ML-r2SCAN predicts that a-Al-Si-Hf-La-O (cation ratio Al:Si:Hf:La = 46:21:19:14) (remark: a learned potential made the glass) has a static dielectric constant ε0 of 11.4.
ML-r²SCAN with hybrid band edges gives the a-MgTiO3/1L-MoS2 interface (remark: a learned potential made the glass; this method failed a lab check) a band offset CBM(MgTiO3) − CBM(MoS2) of 1.80 eV.
ML-HSE06 gives Lu2Sc4GeTe8S2 in P2/c a predicted E_gap of 1.22 eV.
ML-r2SCAN gives a (105) slab of Y4MnRu5 in P4/mmm an E_vac − EF of 3.68 eV.
ML-r2SCAN predicts that dilute-limit Al incorporation in omega-Ti has an enthalpy of dissolution of the solute from its elemental form of -0.91 eV.
ML-r²SCAN+rVV10 gives C9H9CuClO2S in P-1 an effective hole mass of 14.2 m_0.
ML-HSE06 predicts that the Sc_i defect in Sc3Ga5O12 in Ia-3d (remark: further charges may be stable) has a trap level Et − Ev (0/+) of 5.42 eV.
ML-r²SCAN+U gives BiMn2SbO6 in Pnma an effective hole mass of 5.8 m_0.
ML-r²SCAN with HSE06 band edges predicts that the α-Ga2O3 (0001)/PdSn3 interface (remark: this method failed a lab check) has an n-type Schottky barrier of 1.45 eV.
ML-r2SCAN gives a (12-30) slab of Y3MnGaS7 in P63 (from the bulk band edges) a valence band maximum below the vacuum level of 5.58 eV.
ML-r2SCAN predicts that the (015) surface of Ti2LiCu2 in Immm has a γ_surf of 1.63 J m-2.
ML-r²SCAN with HSE06 band edges predicts that the V_O defect in Y2OSe2 in P21/c (remark: further charges may be stable) has a trap level Et − Ev (0/+) of 2.18 eV.
an ML model of the study of a defect (r²SCAN, against HSE06's band edges) gives the Zn_i defect in sinoite (Si2ON2) (remark: further charges may be stable) a defect formation energy E_f (EF at midgap, most favorable chemical potentials) of 3.25 eV.
ML-r²SCAN+U gives Tl2Mo4O13 in R3 a formation energy from the elements of -1.81 eV per atom.
ML-r²SCAN+rVV10 gives CsAlP2Se3S4 in C2 (temperature: 300) a direction-averaged phonon thermal conductivity of the isotopically pure crystal at 300 K from the Boltzmann transport equation with r2SCAN of 0.60 W m⁻¹ K⁻¹.
ML-r2SCAN predicts that crystalline Al3Re on a-Al2O3 (remark: a learned potential made the glass; this method failed a lab check) has an effective work function of 3.72 eV.